Estimated by a model fitted to DFT

HfO2 (P21/c), Fe migration by the interstitial mechanism, monoclinic, charge +3
functional: ML-estimated HSE
migration barrier: 3.37 eV